Surrogate-model predictions for known or invented materials (not simulated directly)

| crystal | symmetry | system | theory | migration energy [eV] |
|---|---|---|---|---|
| ZnHg₂ | Pa3̄ | Hg vacancy hopping, path: the easiest | ML-r²SCAN on a learned potential's paths | 0.15 |
| ordered Au₂Se₀.₀₆₂₅S₀.₉₃₇₅ | P4̄3m | interstitial Au (Auᵢ) diffusion, ion charge: 1, path: the easiest | ML-HSE06 on a learned potential's paths | 0.51 |